Machine-learning estimates for possibly hypothetical materials (not first-principles results).

[ML-r2SCAN+rVV10] non-crystalline 56.1TiO2–23.7Ta2O5–20.1Nb2O5 (mol%) (remark: a learned potential made the glass): Young modulus = 92 GPa
[ML-r2SCAN] Au3GaHfIn2 (P-4m2): shear modulus μ = 28.9 GPa
[ML-r2SCAN] In7Sr2Zn (P-4m2): bulk elastic modulus = 43.7 GPa
[an ML model of the study of adsorption in HSE06+D4 (starting from r2SCAN's structures)] Ag2Al2Y (P1), (1 2 2) surface: HSE06+D4 adsorption energy of oxygen = -2.38 eV
[ML-PBEsol] Mg2HfPt2Ag (P4/mmm): ρ(300 K) = 9.7 μΩ·cm
[ML-r2SCAN+rVV10 with HSE06 band edges] P63/mmc La(0001) on Pnma MoO3(100) (remark: this method failed a lab check): Schottky barrier to the conduction band = 0.15 eV
[ML-r2SCAN+rVV10 with HSE06 band edges] cubic CaS(100)/orthorhombic Sr3Sn2O7(100) heterointerface: barrier height for holes going from CaS to Sr3Sn2O7 = 1.68 eV
[ML-HSE06] InAlSb2 (P-4m2), Sn on In's site (remark: further charges may be stable): transition level ε(0/+1) measured from the VBM = 1.17 eV